a-Ge₃₀Te₄₀Zn₃₀ | ML-r²SCAN+rVV10 (remark: a learned potential made the glass) | formation energy E_f -0.14 eV/atom
Mo₂GaC (0001) (P6₃/mmc)/SrTe (100) (Fm3̄m) interface | ML-r²SCAN+rVV10 (remark: this method failed a lab check) | work of separation 1.50 J/m^2